Estimated by a model fitted to DFT

Formula  Case  Functional  Association energy for Cr$_{\mathrm{i}}$[−] + Na$_{\mathrm{i}}$[+] -> (Cr$_{\mathrm{i}}$–Na$_{\mathrm{i}}$)[0] (positive if bound) [eV]
4H-CSi  Na-Cr pair (Na$_{\mathrm{i}}$–Cr$_{\mathrm{i}}$)  ML-estimated HSE  0.97